Estimated by a model fitted to DFT

Hf3Al3C5(0001) covered by MgAu(100) by ML-predicted r2SCAN+rVV10 → interfacial work of separation 2.69 J/m²
InGa3N4(010) [wurtzite (11-20)] covered by Y3Ge5(011) by ML-predicted r2SCAN+rVV10 (remark: this method failed a lab check: work of separation) → interfacial work of separation 2.01 J/m²
P63/mmc Ta2GaC(0001) on R-3m MgB9N(10-11) by ML-predicted r2SCAN+rVV10 (remark: this method failed a lab check: work of separation) → interfacial work of separation 4.38 J/m²
V2C(010) covered by Ir(110) by ML-predicted r2SCAN+rVV10 → interfacial work of separation 5.79 J/m²
InGaN2(100) [wurtzite (11-20)] covered by FeCo(110) by ML-predicted r2SCAN+rVV10 (remark: this method failed a lab check: work of separation) → interfacial work of separation 2.74 J/m²
Al(110) covered by Hf5Si3(10-11) by ML-predicted r2SCAN+rVV10 → interfacial work of separation 3.03 J/m²
MgWO4(010) covered by AlN(10-10) by ML-predicted r2SCAN+rVV10 → interfacial work of separation 1.95 J/m²
TiAlN2(001) [rock salt (100)] covered by FeRh(110) by ML-predicted r2SCAN+rVV10 → interfacial work of separation 2.93 J/m²
SrHg(111) covered by Pm(0001) by ML-predicted r2SCAN+rVV10 → interfacial work of separation 1.66 J/m²
In2Si2O7(010) covered by RbCl(110) by ML-predicted r2SCAN+rVV10 → interfacial work of separation 1.11 J/m²
K2O(111) covered by Nb2B3(111) by ML-predicted r2SCAN+rVV10 (remark: this method failed a lab check: work of separation) → interfacial work of separation 1.36 J/m²
V3B2(100) covered by Mo(100) by ML-predicted r2SCAN+rVV10 → interfacial work of separation 6.19 J/m²